Estimates, from a fitted model

Columns: ML-estimated static dielectric constant; ML-estimated bandgap [electron-volts]; ML-estimated formation enthalpy per atom [eV/atom]
CsGaAs₂O₇ is 8, 4.7, -1.78
Rb4Cd2Si3O10 is 7.5, 4.5, -2.47
Ca4B3FeO10 is 11, 2.9, -2.96
HfGe₃C₂ is 18, 0.71, -0.01
AsF₃ is 8, 6.2, -2.19
Cs₃Gd₃Sc₂P₆O₂₄ is 9, 6.0, -3.17
Yb₀.₉Au₀.₁F₃ is 9, 4.5, -3.90
F₄Se is 7.0, 5.9, -1.68
Sr3CaNb2O9 is 33, 3.9, -3.25
CsSiBO₄ is 6.0, 7.4, -2.87
Ba₄Ho₂Nb₂SiO₁₄ is 24, 3.8, -3.43
O₆SmSnTa (Pnma) is 23, 4.0, -2.99
Sr5Ta3.39Nb0.61O15 is 34, 4.2, -3.30
EuH₁₂I₃O₆ is 6.2, 2.6, -1.14
NaSrTaO4 is 23, 4.6, -3.03